ML estimates for real and hypothetical materials

We ran ML-r2SCAN+U on the (110) CaFeSnF₆ surface (P4₂nm) (from the bulk band edges) and found that its ionization potential is 5.52 eV.
When the (100) Sn₂Te₅ surface (I4/m) (from the bulk band edges) is calculated with ML-hybrid DFT (HSE06), the ionization potential is 5.33 eV.
When the (010) CaNi₂(AsO₄)₂ surface (P-1) (from the bulk band edges) is calculated with ML-hybrid DFT (HSE06), the ionization potential is 8.07 eV.
We ran ML-r2SCAN+rVV10 on the (001) surface of Be2Zn9CdTe6Se6 (C2/m) (from the bulk band edges) and found that its ionization potential is 5.41 eV.
We ran ML-DFT (r2SCAN) on the (001) surface of Ag2Zn2TeO6 (C2/m) (from the bulk band edges) and found that its ionization potential is 3.95 eV.
We ran ML-hybrid DFT (HSE06) on the (111) CsScO₂ surface (Fd-3m) (from the bulk band edges) and found that its ionization potential is 3.80 eV.
We ran ML-r2SCAN+rVV10 on the (011) In₂Ge₉Te₄Se₆O₂ surface (P1) (from the bulk band edges) and found that its ionization potential is 5.21 eV.
We ran ML-hybrid DFT (HSE06) on the (230) CuZn₂AlS₄ surface (Pmn2₁) (from the bulk band edges) and found that its ionization potential is 6.35 eV.